Estimates, from a fitted model

# ML-estimated Debye temperature [K]; ML-estimated formation enthalpy [eV/atom]; ML-estimated Young's modulus [gigapascals]; ML-estimated highest phonon frequency ω_max [cm⁻¹]; ML-estimated melting point [K]
Lu1 Mg1 Sn1 is 257, -0.58, 97, 260, 1600
B2 Ho1 Si2 is 520, -0.53, 216, 790, 1900
Sm0.8Ce0.2Ni1.72As2 is 317, -0.88, 144, 270, 1600
Au3Ga6Fe2 (Pnma) is 241, -0.17, 113, 240, 860
Au1 Sb1 Sn1 is 178, -0.13, 71, 150, 730
Ru0.62Rh0.38 is 504, 0.01, 403, 250, 2200
Lu1 Ni1 Si4 is 469, -0.51, 188, 420, 1500
Hf0.13Zr0.87Zn2 is 326, -0.39, 157, 260, 1500